Machine-learning estimates, not calculations

According to estimated HSE06, a single Ti atom replacing C in the first coordination shell of one N atom in an interstitial position in 4H-SiC (remark: shallow levels aren't counted) has a transition level above valence band (+1/0) of 1.45 eV. At the estimated HSE06 level, substitutional Se paired with vanadium in an interstitial position in Si (remark: shallow levels aren't counted) shows a transition level below conduction band (+1/0) of 0.17 eV. According to ML-predicted HSE06, a single O interstitial next to one Hf atom in place of a host Ga atom in wurtzite GaN in P63mc (remark: shallow levels aren't counted) has a transition level for +1/-1 relative to the VBM of 2.08 eV. According to ML-predicted HSE06, Ti at a site normally held by Hf adjacent to Nb occupying one Hf site in monoclinic HfO2 (remark: shallow levels aren't counted) has a depth of the +1/0 level below the CBM of 2.21 eV. At the estimated HSE06 level, interstitial C and a single Re atom replacing Zr side by side in monoclinic ZrO2 (remark: shallow levels aren't counted) shows a transition level above valence band (+7/+6) of 1.42 eV. At the ML-predicted HSE06 level, a complex of K replacing an Al atom and a H atom at an interstitial site in α-Al2O3 shows a binding energy (positive if they attract) (K_Al(-1) + H_i(+1) → K_Al–H_i(0)) of 1.41 eV.